Estimates for ideal, clean interfaces

RuAl(110) on Mo-ended Mo3Si(001) (A15 structure) was studied in ML-estimated r2SCAN+rVV10 (remark: this method has passed no lab check, and failed one on pairs that react), where its ideal work of separation equals 3.9 J/m2. Within ML-estimated r2SCAN+rVV10, a tetragonal Nb3Si(110)/hexagonal LiO(11-20) junction (remark: this method failed a lab check: work of separation) is found to have an ideal work of separation of 6.25 J/m2. Within ML-estimated r2SCAN+rVV10, a cubic NbRuSb(100)/zinc-blende ZnTe(110) junction is found to have an ideal work of separation of 1.03 J/m2. an orthorhombic V3B4(001)/fluorite-type NiSi2(110) junction was studied in ML-estimated r2SCAN+rVV10, where its ideal work of separation equals 3.87 J/m2. a Cu3Au-type PaIr3(100)/4H SiC(11-20) junction was studied in ML-estimated r2SCAN+rVV10 (remark: this method failed a lab check: work of separation), where its ideal work of separation equals 3.82 J/m2. Within ML-estimated r2SCAN+rVV10, a hexagonal WC(11-20)/orthorhombic LaCrO3(001) junction (remark: this method failed a lab check: work of separation) is found to have an ideal work of separation of 2.09 J/m2. a tetragonal NbP(001)/cubic MgAu(111) junction was studied in ML-estimated r2SCAN+rVV10, where its ideal work of separation equals 2.97 J/m2. Au(001)/SrSnO3(001) was studied in ML-estimated r2SCAN+rVV10 (remark: this method failed a lab check: a work of adhesion's change between two substrates), where its ideal work of separation equals 1.24 J/m2. Within ML-estimated r2SCAN+rVV10, CoAl(110)/V-terminated V2AlC(0001) (remark: this method has passed no lab check, and failed one on pairs that react) is found to have an ideal work of separation of 4.88 J/m2. Within ML-estimated r2SCAN+rVV10, a tetragonal Ti4O5(001)/cubic BAs(110) junction (remark: this method failed a lab check: work of separation) is found to have an ideal work of separation of 1.77 J/m2. Within ML-estimated r2SCAN+rVV10, CuZn(110)/Nb-terminated NbB2(0001) (remark: this method has passed no lab check, and failed one on pairs that react) is found to have an ideal work of separation of 3.97 J/m2. I4/mmm ZrH2(112) on P42/nmc HfO2(001) was studied in ML-estimated r2SCAN+rVV10 (remark: this method failed a lab check: work of separation), where its ideal work of separation equals 1.66 J/m2. Fm-3m Ca(110) on Fd-3m ZrMo2(110) was studied in ML-estimated r2SCAN+rVV10, where its ideal work of separation equals 2.37 J/m2. a hexagonal AlB2(0001)/rhombohedral LaAlO3(10-14) junction was studied in ML-estimated r2SCAN+rVV10 (remark: this method failed a lab check: work of separation), where its ideal work of separation equals 1.71 J/m2. an orthorhombic AgCuS(010)/tetragonal Bi2O2Se(103) junction was studied in ML-estimated r2SCAN+rVV10, where its ideal work of separation equals 0.58 J/m2. Within ML-estimated r2SCAN+rVV10, Fd-3m ZrMo2(111) on Pm-3m TiIr3(110) is found to have an ideal work of separation of 5.78 J/m2. Within ML-estimated r2SCAN+rVV10, a cubic Fe(100)/rock-salt NiO(100) junction (remark: this method failed a lab check: work of separation) is found to have an ideal work of separation of 2.58 J/m2. P42/mnm RuO2(100) on P-421c Pd4Se(100) was studied in ML-estimated r2SCAN+rVV10, where its ideal work of separation equals 1.87 J/m2. Within ML-estimated r2SCAN+rVV10, F-43m NiMnSb(111) on R-3m Sr3P2O8(0001) (remark: this method failed a lab check: work of separation) is found to have an ideal work of separation of 0.84 J/m2. Within ML-estimated r2SCAN+rVV10, a tetragonal CoPt(001)/hexagonal TiSe(10-10) junction is found to have an ideal work of separation of 2.84 J/m2. Within ML-estimated r2SCAN+rVV10, a fcc Pd(111)/rhombohedral BaGeF6(10-10) junction (remark: this method failed a lab check: work of separation) is found to have an ideal work of separation of 0.35 J/m2. Within ML-estimated r2SCAN+rVV10, P4/mmm CuAu(101) on Pna21 MgGeN2(010) (remark: this method failed a lab check: work of separation) is found to have an ideal work of separation of 1.47 J/m2. Within ML-estimated r2SCAN+rVV10, a MoSi2-type TaNi2(001)/bcc Na(110) junction is found to have an ideal work of separation of 1.73 J/m2. Within ML-estimated r2SCAN+rVV10, a hexagonal Tb(10-10)/CsCl-type TbZn(110) junction is found to have an ideal work of separation of 1.84 J/m2. a trigonal MgBe2N2(0001)/cubic Si(111) junction was studied in ML-estimated r2SCAN+rVV10, where its ideal work of separation equals 0.95 J/m2. a cubic BaSnO3(110)/δ-ZnCl2(010) junction was studied in ML-estimated r2SCAN+rVV10, where its ideal work of separation equals 1.25 J/m2. a fluorite-type HgF2(110)/orthorhombic SrZrO3(010) junction was studied in ML-estimated r2SCAN+rVV10, where its ideal work of separation equals 1.77 J/m2. a trigonal SrMg2N2(10-11)/rhombohedral InSe(0001) junction was studied in ML-estimated r2SCAN+rVV10, where its ideal work of separation equals 0.44 J/m2. Within ML-estimated r2SCAN+rVV10, P63/mmc Sm(0001) on Pna21 ZnGeN2(100) (remark: this method failed a lab check: work of separation) is found to have an ideal work of separation of 2.89 J/m2. a body-centered tetragonal In(110)/orthorhombic Rb2S3(010) junction was studied in ML-estimated r2SCAN+rVV10 (remark: this method failed a lab check: work of separation), where its ideal work of separation equals 0.45 J/m2. P4/mmm Ba2Nb5O9(001) on P-3m1 Ba5Ta4O15(0001) was studied in ML-estimated r2SCAN+rVV10 (remark: this method failed a lab check: work of separation), where its ideal work of separation equals 1.03 J/m2. Within ML-estimated r2SCAN+rVV10, a hexagonal Ti(10-10)/orthorhombic SiS2(010) junction (remark: this method failed a lab check: work of separation) is found to have an ideal work of separation of 2.14 J/m2.